Rough figures, taken from calculations and perturbed at random.

We consider the vacancy-Ag pair (VZn–AgZn) in wurtzite zinc monoxide (P63mc, #186), for which the approximate HSE06 transition level below conduction band (+1/0) is 1.7 eV.
[approximate HSE06] The transition level below conduction band (+1/0) for the Sn-Ga pair (SnSi–GaSi) in diamond cubic elemental silicon (remark: Ga_Si–Sn_Si(+1) may not be converged) is about 1.41 eV.
Approximate HSE06 transition level below conduction band (-1/-2) for C on N's site next to C on N's site in BN (F-43m): about 2.80 eV.
Approximate HSE06 puts the transition level below conduction band (+1/0) for the Ti-F pair (TiHf–FO) in o-hafnium(IV) oxide (Pca21, #29) at about 2.70 eV.
For the vacancy-vacancy pair (VSi–VSi) in diamond cubic elemental silicon (Fd-3m, #227), the transition level below conduction band (-1/-2) expected from approximate HSE06 is 0.40 eV.
What does approximate HSE06 give for the transition level below conduction band (+1/0) of the Y-La pair (YCa–LaCa) in fluorite calcium difluoride (remark: the host may rearrange around La_Ca–Y_Ca(0))? 1.5 eV.
If you need the transition level below conduction band (+2/+1) for the F-Cl pair (F_i–Cl_C) in 4H-carborundum, approximate HSE06 gives 0.73 eV.
In the approximate HSE06 description of the K-C pair (K_i–C_O) in α-quartz silicon(IV) oxide (remark: C_O–K_i(+3) may not be converged; C_O–K_i(+2) may not be converged; the host may rearrange around C_O–K_i(+3)), the transition level below conduction band (+3/+2) is about 6.93 eV.
Using approximate HSE06, we find that the transition level below conduction band (+1/-1) for the Li-N pair (Li_i–N_As) in zinc-blende gallium monoarsenide (F-43m, #216) (remark: the host may rearrange around N_As–Li_i(-1)) is about 0.01 eV.
As for the vacancy-Si pair (VLa–SiAl) in rhombohedral lanthanum aluminium oxide (R-3c, #167) (remark: the host may rearrange around Si_Al–v_La(+2); a lower state of Si_Al–v_La(+2) may be missing; the host may rearrange around Si_Al–v_La(+1)), the transition level below conduction band (+2/+1) with approximate HSE06 comes out at 5.1 eV.
For the F-B pair (FO–BBe) in α-beryllium monoxide (remark: B_Be–F_O can rearrange into a lower defect), the approximate HSE06 transition level below conduction band (-1/-2) is about 2.07 eV.
We consider the Sr-S pair (SrHf–SO) in monoclinic hafnium(IV) oxide (P21/c, #14), for which the approximate HSE06 transition level below conduction band (+2/0) is about 4.2 eV.
With the approximate HSE06 functional, the transition level below conduction band (0/-2) for Si on Hf's site next to Si on Hf's site in HfO2 (Pca21) works out to about 1.93 eV.
